ML estimates for possibly hypothetical materials (not first-principles results).

ZnSiAsP (space group Cc), evaluated at temperature T = 300 K by ML-DFT-r2SCAN → κ_L,c 23.1 W m⁻¹ K⁻¹
CsIO4 (space group I4_1/a), evaluated at temperature T = 300 K by ML-DFT-r2SCAN → κ_L,c 0.71 W m⁻¹ K⁻¹
AuMgF6 (space group P-1), at 300 K by ML-DFT-r2SCAN → κ_L,c 6.5 W m⁻¹ K⁻¹
CsScHgTe3 (space group Cmcm), evaluated at temperature T = 300 K by ML-r²SCAN+rVV10 → κ_L,c 1.00 W m⁻¹ K⁻¹
Li2Ta2FeCu7O12 (space group P21), at 300 K by ML-r²SCAN+U → κ_L,c 3.42 W m⁻¹ K⁻¹
SO3 (space group P6_3), evaluated at temperature T = 300 K by ML-DFT-r2SCAN → κ_L,c 3.04 W m⁻¹ K⁻¹
Ba3TaAs3O (space group Pnma), evaluated at temperature T = 300 K by ML-r²SCAN+rVV10 → κ_L,c 1.64 W m⁻¹ K⁻¹
CaCd4O5 (space group P3m1), evaluated at temperature T = 300 K by ML-DFT-r2SCAN → κ_L,c 5.0 W m⁻¹ K⁻¹
K3Gd3B4C12S3O27 (space group Cmcm), evaluated at temperature T = 300 K by ML-DFT-r2SCAN → κ_L,c 1.05 W m⁻¹ K⁻¹
Na2O2 (space group P-62m), evaluated at temperature T = 300 K by ML-DFT-r2SCAN → κ_L,c 5.3 W m⁻¹ K⁻¹
FeBr2 (space group P-3m1), evaluated at temperature T = 300 K by ML-r²SCAN+U+rVV10 → κ_L,c 0.78 W m⁻¹ K⁻¹
BaCuYS3 (space group Cmcm), evaluated at temperature T = 300 K by ML-DFT-r2SCAN → κ_L,c 2.19 W m⁻¹ K⁻¹
Rb3(CF3)2 (space group P-1), at 300 K by ML-r²SCAN+rVV10 → κ_L,c 0.66 W m⁻¹ K⁻¹
Na2Se2 (space group P-62m), at 300 K by ML-DFT-r2SCAN → κ_L,c 1.45 W m⁻¹ K⁻¹
BaAs (space group P-62m), evaluated at temperature T = 300 K by ML-r²SCAN+rVV10 → κ_L,c 2.49 W m⁻¹ K⁻¹
SmY2O4Br (space group P4/mmm), evaluated at temperature T = 300 K by ML-DFT-r2SCAN → κ_L,c 1.61 W m⁻¹ K⁻¹
Dy3CuSiS7 (space group P6_3), evaluated at temperature T = 300 K by ML-DFT-r2SCAN → κ_L,c 2.43 W m⁻¹ K⁻¹
Ca3Tl3Fe2HgS8 (space group Pm), at 300 K by ML-DFT-r2SCAN → κ_L,c 0.40 W m⁻¹ K⁻¹
LaHfTaO6 (space group P4_2nm), evaluated at temperature T = 300 K by ML-DFT-r2SCAN → κ_L,c 4.0 W m⁻¹ K⁻¹
Y3GaO6 (space group Cmc2_1), evaluated at temperature T = 300 K by ML-DFT-r2SCAN → κ_L,c 7.3 W m⁻¹ K⁻¹
KPtReO6 (space group P312), evaluated at temperature T = 300 K by ML-DFT-r2SCAN → κ_L,c 1.00 W m⁻¹ K⁻¹
KNdS2 (space group R-3m), evaluated at temperature T = 300 K by ML-r²SCAN+rVV10 → κ_L,c 2.55 W m⁻¹ K⁻¹
Li12BiNb3O16 (space group R3m), evaluated at temperature T = 300 K by ML-DFT-r2SCAN → κ_L,c 2.69 W m⁻¹ K⁻¹
LiReO4 (space group I4_1/a), evaluated at temperature T = 300 K by ML-DFT-r2SCAN → κ_L,c 1.06 W m⁻¹ K⁻¹
Sr2Zr2Nb8O19 (space group P-1), evaluated at temperature T = 300 K by ML-DFT-r2SCAN → κ_L,c 3.54 W m⁻¹ K⁻¹
BaSrSb2Se3S3 (space group P21/c), at 300 K by ML-DFT-r2SCAN → κ_L,c 0.68 W m⁻¹ K⁻¹
ordered Mg0.4Cd1.6SO (space group R3m), evaluated at temperature T = 300 K by ML-DFT-r2SCAN → κ_L,c 2.42 W m⁻¹ K⁻¹
YMgLaS4 (space group Imma), at 300 K by ML-DFT-r2SCAN → κ_L,c 5.2 W m⁻¹ K⁻¹
C22H24N4NiO8 (space group P-1), at 300 K by ML-r²SCAN+rVV10 → κ_L,c 2.33 W m⁻¹ K⁻¹
Cu2CdGeTeS3 (space group Cm), evaluated at temperature T = 300 K by ML-DFT-r2SCAN → κ_L,c 3.50 W m⁻¹ K⁻¹
Ag2ZrO3 (space group Pnma), evaluated at temperature T = 300 K by ML-DFT-r2SCAN → κ_L,c 1.26 W m⁻¹ K⁻¹
Mg14ZnCoO16 (space group Pmmm), at 300 K by ML-r²SCAN+U → κ_L,c 28.2 W m⁻¹ K⁻¹